Predictions of a model fitted to DFT for known or invented materials (not calculations)

[ML-r2SCAN+rVV10] film of RuAl(110) on La2SiO5(100) (remark: this method failed a lab check): work of separation = 1.14 J/m²
[ML-r2SCAN+rVV10] Cd(0001) on SrF2(111) (fluorite structure) (remark: this method failed a lab check): work of separation = 0.35 J/m²
[ML-r2SCAN+rVV10] film of Pb(001) on Sr-terminated SrSnO3(010) (remark: this method failed a lab check): work of separation = 0.47 J/m²
[ML-r2SCAN+rVV10] film of Al3Sc(111) on RuB2(210) (remark: this method failed a lab check): work of separation = 3.05 J/m²
[ML-r2SCAN+rVV10] film of Pb(111) on PbWO4(001) (remark: this method failed a lab check): work of separation = 0.35 J/m²
[ML-r2SCAN+rVV10] film of Cu(001) on corundum-type Ga2O3(11−20) (remark: this method failed a lab check): work of separation = 1.41 J/m²
[ML-r2SCAN+rVV10] film of Pt3Sn(111) on NiSi(111) (remark: this method failed a lab check): work of separation = 3.17 J/m²
[ML-r2SCAN+rVV10] film of Ag(111) on NaTaO3(001) (remark: this method failed a lab check): work of separation = 0.59 J/m²
[ML-r2SCAN+rVV10] film of RuAl(110) on W-terminated WC(0001) (remark: this method failed a lab check): work of separation = 5.17 J/m²
[ML-r2SCAN+rVV10] film of Sr(111) on BaO-terminated BaZrO3(001) (remark: this method failed a lab check): work of separation = 0.71 J/m²
[ML-r2SCAN+rVV10] film of Rh(001) on Ta-terminated Ta2B(001) (remark: this method failed a lab check): work of separation = 6.35 J/m²
[ML-r2SCAN+rVV10] film of Bi(0001) on NaTaO3(120) (remark: this method failed a lab check): work of separation = 0.23 J/m²
[ML-r2SCAN+rVV10] film of Ni(111) on Sc2Si2O7(111) (remark: this method failed a lab check): work of separation = 1.10 J/m²
[ML-r2SCAN+rVV10] film of TiAl(101) on Nb-terminated NbB2(0001) (remark: this method failed a lab check): work of separation = 4.55 J/m²
[ML-r2SCAN+rVV10] film of Be(0001) on TaC(001) (remark: this method failed a lab check): work of separation = 2.14 J/m²
[ML-r2SCAN+rVV10] film of Al3Sc(111) on CaZrO3(001) (remark: this method failed a lab check): work of separation = 1.33 J/m²